Surrogate-model predictions

1. monoclinic HfO2 (space group P21/c), Lu on Hf's site next to interstitial vanadium (V, which isn't a vacancy): estimated HSE06 (remark: shallow levels aren't counted) transition level above valence band (+2/+1) 2.68 eV